compound	space group	system	functional	unrelaxed formation energy [eV]
HfHg	Pm-3m	V_Hg⁰ defect, Hg-rich chemical potentials	ML-r2SCAN	2.01
Ba2CaSnPb2O6	C2	neutral Sn vacancy, Sn-rich	ML-r2SCAN	7.2
CaAlTaO5	C2/c	neutral Ta vacancy, Ta-rich	ML-r2SCAN	20.4
BaIr3Si7	R-3c	V_Ba⁰ defect, Ba-rich chemical potentials	ML-r2SCAN	3.47
Ti2RhAu	P4/mmm	neutral Rh vacancy, Rh-rich	ML-r2SCAN	3.21
N12OP6Zn4	I-43m	V_N⁰ defect, N-rich chemical potentials	ML-r2SCAN	4.18
AgAlO2	C222	neutral Ag vacancy, Ag-rich	ML-r²SCAN+rVV10	1.38
LiNi2PS4	I-4	V_Ni⁰ defect, Ni-rich chemical potentials	ML-r2SCAN	1.20